Estimates for ideal, clean interfaces

At the ML-predicted r2SCAN+rVV10 level, P6422 TaSi2(10-10) on Pm-3m LaSn3(100) shows a work of separation of 2.2 J m⁻².
According to ML-predicted r2SCAN+rVV10, a cubic ScPd<sub>3</sub> (110)/tetragonal WSi<sub>2</sub> (110) junction has a work of separation of 3.89 J m⁻².
At the ML-predicted r2SCAN+rVV10 level, a fcc Pb (100)/monoclinic HfO<sub>2</sub> (10-1) junction (remark: this method failed a lab check: work of separation) shows a work of separation of 0.59 J m⁻².
According to ML-predicted r2SCAN+rVV10, an antiperovskite Ti<sub>3</sub>InN (110)/cubic PbS (110) junction (remark: this method failed a lab check: work of separation) has a work of separation of 2.9 J m⁻².
According to ML-predicted r2SCAN+rVV10, an orthorhombic CaTi<sub>2</sub>O<sub>4</sub> (021)/cubic CoGa (110) junction has a work of separation of 2.76 J m⁻².
According to ML-predicted r2SCAN+rVV10, a trigonal SrMg<sub>2</sub>Sb<sub>2</sub> (0001)/orthorhombic SrHfO<sub>3</sub> (010) junction has a work of separation of 1.25 J m⁻².
According to ML-predicted r2SCAN+rVV10, P-31m InSiTe3(0001) on P63mc InN(0001)A has a work of separation of 1.33 J m⁻².
At the ML-predicted r2SCAN+rVV10 level, a cubic ScPd<sub>3</sub> (110)/cubic ZnS (110) junction (remark: this method failed a lab check: work of separation) shows a work of separation of 1.78 J m⁻².
At the ML-predicted r2SCAN+rVV10 level, a cubic YbHg (100)/perovskite GdGaO<sub>3</sub> (100) junction (remark: this method failed a lab check: work of separation) shows a work of separation of 1.63 J m⁻².
At the ML-predicted r2SCAN+rVV10 level, Fm-3m LaP(100) on I-43m Li3NbO4(100) shows a work of separation of 0.57 J m⁻².
According to ML-predicted r2SCAN+rVV10, a tetragonal V<sub>8</sub>N (100)/tetragonal HfO<sub>2</sub> (100) junction (remark: this method failed a lab check: work of separation) has a work of separation of 2.42 J m⁻².
According to ML-predicted r2SCAN+rVV10, a hexagonal AlB<sub>2</sub> (10-11)/orthorhombic GeSe (100) junction (remark: this method failed a lab check: work of separation) has a work of separation of 0.58 J m⁻².
At the ML-predicted r2SCAN+rVV10 level, P4/mcc TaTe4(110) on P21/m HfSe3(001) (remark: this method failed a lab check: work of separation) shows a work of separation of 0.25 J m⁻².
At the ML-predicted r2SCAN+rVV10 level, P21/c Pd7Se2(001) on P-6m2 ZrTe(10-10) shows a work of separation of 1.37 J m⁻².
At the ML-predicted r2SCAN+rVV10 level, a Na (110)/TaN (10−11) (ε-TaN type) stack (remark: this method has passed no lab check, and failed one on pairs that react) shows a work of separation of 1.42 J m⁻².
According to ML-predicted r2SCAN+rVV10, a cubic Cu<sub>3</sub>VS<sub>4</sub> (110)/orthorhombic CaTiO<sub>3</sub> (100) junction has a work of separation of 0.89 J m⁻².
According to ML-predicted r2SCAN+rVV10, Pm-3m Cu3Au(111) on Pm-3m Fe4N(100) has a work of separation of 3.4 J m⁻².
According to ML-predicted r2SCAN+rVV10, an antiperovskite Ti<sub>3</sub>InN (100)/tetragonal LaCuOSe (100) junction (remark: this method failed a lab check: work of separation) has a work of separation of 1.87 J m⁻².
At the ML-predicted r2SCAN+rVV10 level, Pm-3m HoTl(110) on F-43m SiGe(110) (remark: this method failed a lab check: work of separation) shows a work of separation of 2.37 J m⁻².
At the ML-predicted r2SCAN+rVV10 level, a fcc Al (100)/tetragonal BaCu<sub>2</sub>O<sub>2</sub> (100) junction (remark: this method failed a lab check: work of separation) shows a work of separation of 1.12 J m⁻².
At the ML-predicted r2SCAN+rVV10 level, a WC-type ZrTe (10-10)/tetragonal Zn<sub>3</sub>P<sub>2</sub> (001) junction (remark: this method failed a lab check: work of separation) shows a work of separation of 0.58 J m⁻².
According to ML-predicted r2SCAN+rVV10, a NiAl (110)/B-terminated rhombohedral MoB2-type MoB<sub>2</sub> (0001) stack (remark: this method has passed no lab check, and failed one on pairs that react) has a work of separation of 3.29 J m⁻².
According to ML-predicted r2SCAN+rVV10, a D03 LaMg<sub>3</sub> (100)/hexagonal Ti<sub>2</sub>GaC (0001) junction has a work of separation of 2.43 J m⁻².
According to ML-predicted r2SCAN+rVV10, a body-centered tetragonal In (101)/Cu3Au-type PaIr<sub>3</sub> (100) junction has a work of separation of 3.6 J m⁻².
According to ML-predicted r2SCAN+rVV10, an orthorhombic SrNbO<sub>3</sub> (010)/trigonal CdAs<sub>2</sub>O<sub>6</sub> (10-10) junction (remark: this method failed a lab check: work of separation) has a work of separation of 4.26 J m⁻².
According to ML-predicted r2SCAN+rVV10, R-3m Ba2NF(10-14) on I-42d CuGaSe2(110) has a work of separation of 0.77 J m⁻².
At the ML-predicted r2SCAN+rVV10 level, a hcp Os (0001)/hexagonal WN (10-10) junction shows a work of separation of 3.15 J m⁻².
According to ML-predicted r2SCAN+rVV10, a hexagonal NbSe<sub>2</sub> (0001)/hexagonal CaIn<sub>2</sub>P<sub>2</sub> (0001) junction (remark: this method failed a lab check: work of separation) has a work of separation of 1.29 J m⁻².
At the ML-predicted r2SCAN+rVV10 level, an orthorhombic SrZrO<sub>3</sub> (101)/cubic SrTiO<sub>3</sub> (100) junction shows a work of separation of 3.07 J m⁻².
At the ML-predicted r2SCAN+rVV10 level, I4/mcm Hf2Si(001) on I41/amd Mg2NF(001) (remark: this method failed a lab check: work of separation) shows a work of separation of 2.05 J m⁻².
According to ML-predicted r2SCAN+rVV10, an orthorhombic Nb<sub>2</sub>B<sub>3</sub> (010)/hexagonal MoC (10-10) junction has a work of separation of 5.12 J m⁻².
At the ML-predicted r2SCAN+rVV10 level, a V (110)/FeSi-type RhSi (110) stack (remark: this method has passed no lab check, and failed one on pairs that react) shows a work of separation of 4.34 J m⁻².